# Output of a DFT surrogate for known or invented materials (not calculations)

glassy niobium germanium boron oxide (Nb₀.₅₁Ge₀.₂₇B₀.₂₂O₂.₁₄₅) by ML-r2SCAN+rVV10 (remark: a learned potential made the glass) -> E-modulus 54 GPa
trigonal Ga₂Zn₂ScLa (P3̄m1) by ML-r2SCAN -> ωp 3.35 eV
TaC(100) (Fm3̄m)/HfO₂(010) (Pbca) interface by ML-r2SCAN+rVV10 (remark: this method failed a lab check) -> interface separation energy 2.10 J/m^2
Pm-3n W(100) on Fm-3m BaF2(110) by ML-r2SCAN+rVV10 with HSE06 band edges (remark: this method failed a lab check) -> Schottky barrier Φn 2.41 eV
amorphous Ga83Al9Zn8 oxide by ML-r2SCAN+rVV10 (remark: a learned potential made the glass) -> density ρ 5.07 g/cm^3
glassy H-C-Cu-O (40 at.% C, 9 at.% Cu and 3 at.% O, balance H, ρ = 1.916 g/cm³) by ML-r2SCAN+rVV10 (remark: a learned potential made the glass) -> E-modulus 100 GPa
cubic GaCdBa(100) surface (P2₁3) by ML-r2SCAN -> surface energy σ 0.61 J/m^2
trigonal Al₂FeAc₃O₉ (P3̄m1) by ML-PBEsol+U, on the structure from r2SCAN+U -> ε_inf 5.23
GdAu2 (I4/mmm), (112) surface by ML-r2SCAN -> meta-GGA (r2SCAN) adsorption energy for *H -0.22 eV
single-layer α-In₂Se₃ (octahedral In down)/As(0001) interface by ML-r2SCAN+rVV10 -> unrelaxed work of separation W_sep 0.29 J/m^2
monoclinic Hg₅TlF₁₁ (C2/m) by ML-r2SCAN+rVV10 (remark: without LO-TO splitting) -> highest phonon wavenumber at q = 0 (without LO–TO splitting) 451 cm⁻¹
cubic Ta₃PdGe₂Co (Fd3̄m) by ML-r2SCAN -> estimated energy gap 0.00 eV
tetragonal ZnCo₈(301) surface (I4/mmm) by ML-r2SCAN -> work function φ 4.95 eV
glassy Ge-Se-As-Te (24 at.% Se, 23 at.% As and 19 at.% Te, balance Ge) by an ML model of a learned potential -> density ρ 4.82 g/cm^3
rhombohedral Sc₃BiNa₄S₈ (R3̄m) by ML-r2SCAN -> estimated energy gap 2.19 eV
triclinic CaBiO₅V (P1̄) by ML-HSE06 -> ε_inf 3.98
tetragonal ZnBeSi₂As₄ (I4̄), neutral beryllium vacancy, Be-rich conditions by ML-r2SCAN+rVV10 -> defect formation energy 2.62 eV
trigonal Au₂PtCa₃ (P3̄m1) by ML-r2SCAN -> estimated energy gap 0.00 eV
monoclinic Ir₂Zr₂Ge(111̄) surface (C2/c) by ML-r2SCAN -> work function φ 3.91 eV
tetragonal BeCd₃Se₄(102) surface (I4̄2m) by ML-r2SCAN -> valence band maximum below the vacuum level 6.06 eV
rhombohedral ZnYPO (R3̄m), substitutional cobalt impurity at the zinc site by ML-r2SCAN with HSE06 band edges (remark: further charges may be stable) -> (+/0) level relative to the valence band maximum 0.10 eV
glassy magnesium gallium germanium oxide (Mg₀.₅₄Ga₀.₂₅Ge₀.₂₁O₁.₃₃₅) by ML-r2SCAN+rVV10 (remark: a learned potential made the glass) -> E-modulus 110 GPa
triclinic AgInTlSe₂I₃O₁₆ (P1) by ML-r2SCAN -> εs 12.3
trigonal Ti₅O₂₅As₆ (P3̄1c), neutral oxygen vacancy, O-rich conditions by ML-r2SCAN -> defect formation energy 2.00 eV
ZrTc2As (Fm-3m), (331) surface by ML-r2SCAN -> work function φ 3.99 eV
Pb2ZrO6 (Pnnm), (101) surface by ML-RPBE -> H adsorption energy (RPBE) -1.67 eV
Ba5Mg15Al6In4 (P4mm) by ML-r2SCAN -> room-temperature resistivity 46.2 uOhm cm
BaPbO₃(001) (Imma)/AgCl(100) (Fm3̄m) interface by ML-r2SCAN+rVV10 (remark: this method failed a lab check) -> interface separation energy 0.96 J/m^2
tetragonal caesium aluminium hydride(001) surface (I4₁/a), from the bulk band edges by ML-r2SCAN -> valence band maximum below the vacuum level 6.04 eV
monoclinic Y₅CTe₅(010) surface (C2/m) by ML-LDA -> surface energy σ 0.57 J/m^2
cubic Ta₂K₂P₂O₁₁ (P4̄3m) by ML-r2SCAN+rVV10 -> G 65 GPa
orthorhombic Zn₂BeSe₃ (Imm2) by ML-r2SCAN+rVV10 -> B0 72 GPa